# Output of a DFT surrogate for real and hypothetical materials

We ran ML-DFT-HSE06 on interstitial In in In4Al2O9 (P21/c) (remark: further charges may be stable) and found that its ε(+/0) − E_v is 3.6 eV.